Predictions of a model fitted to DFT for possibly hypothetical materials (not calculations)

We ran ML-r²SCAN+rVV10 with HSE06 band edges on the Ba2HfS4(001) (I4/mmm)/SnF4(001) (I4/mmm) heterointerface and found that its VBM of Ba2HfS4 relative to SnF4 is 5.1 eV.
We ran ML-r²SCAN+rVV10 with HSE06 band edges on the Ag2BaSnSe4(010) (I222)/BaS(100) (Fm-3m) heterointerface and found that its VBM of Ag2BaSnSe4 relative to BaS is 1.2 eV.
We ran ML-r²SCAN+rVV10 with HSE06 band edges on Fm-3m Mg2Ge(111) on P63/mmc GaSe(0001) and found that its VBM of Mg2Ge relative to GaSe is 1.8 eV.
We ran ML-r²SCAN+rVV10 with HSE06 band edges on the Ga7Te10(01-12) (R32)/Gd2Ti2O7(100) (Fd-3m) heterointerface (remark: 4f levels left out) and found that its VBM of Ga7Te10 relative to Gd2Ti2O7 is 2.9 eV.